Estimates only: a machine-learned model predicted what each named method would give, and no value below is a calculation or measurement. Some random noise has been added.

We report the ML-estimated hybrid DFT (HSE06) stepwise interstitial binding energy for interstitial B added to the Sb3V complex in diamond-cubic Ge (Fd-3m) (remark: all defects neutral) as 3.8 eV.
Applied to the Ni–Sn complex (Ni<sub>i</sub>–Sn<sub>Si</sub>) in Si, ML-estimated hybrid DFT (HSE06) gives the E<sub>b</sub> (isolated defects minus complex) for neutral defects as about 0.19 eV.
With exchange and correlation described by ML-estimated hybrid DFT (HSE06), the stepwise interstitial binding energy for the W_i defect held at a dopant-vacancy complex of composition N3V in Si-I (remark: all defects neutral) is 0.3 eV.
We consider a Ru–Pt defect pair (Ru_Ge–Pt_i) in zinc-blende Si0.5Ge0.5 (ordered mixed crystal), for which the ML-estimated hybrid DFT (HSE06) pair binding energy for neutral pair from neutral constituents (isolated defects minus complex) is 1.2 eV.
For the barium-lanthanum pair (Ba_Ge–La_Ge) in zinc blende SiGe (ordered alloy structure), the ML-estimated hybrid DFT (HSE06) binding energy (positive if they attract) (between neutral defects) is about 1.5 eV.
Modelling an extra B atom between lattice sites bound to a single Mg3V defect in α-Ge with ML-estimated hybrid DFT (HSE06), one finds that the attachment energy (one extra neutral interstitial joining a neutral cluster, positive if bound) is 2.54 eV.
[ML-estimated hybrid DFT (HSE06)] The interstitial trapping energy (energy before capture minus energy after, neutral charge states throughout) for an extra Ag atom between lattice sites held at a vacancy with four S on neighbouring lattice sites in Ge is about 2.04 eV.
The ML-estimated hybrid DFT (HSE06) pairing energy (neutral defects, energy cost of separating the pair) for Nb on Si's site next to interstitial Ta in diamond cubic Si (Fd-3m) is about 2.0 eV.
ML-estimated hybrid DFT (HSE06) predicts the binding energy (positive if they attract) (between neutral defects) for interstitial Ni next to interstitial Pd in diamond-cubic Ge (Fd-3m) to be about 0.9 eV.
Q: What is the ML-estimated hybrid DFT (HSE06) binding energy for neutral defects (> 0 is attractive) for substitutional Cu on the Si site complexed with vanadium in an interstitial position in zincblende Si0.5Ge0.5 (F-43m, #216, chemically ordered alloy)? A: about 2.2 eV.
The complex binding energy for neutral defects (isolated defects minus complex) that ML-estimated hybrid DFT (HSE06) assigns to a N interstitial defect adjacent to a Cr interstitial defect in silicon-I is about 1.79 eV.
The ML-estimated hybrid DFT (HSE06) binding energy (positive if they attract) (between neutral defects) for the Cl-Hf pair (Cl_i–Hf_i) in diamond-cubic Ge (Fd-3m, no. 227) is about 0.5 eV.
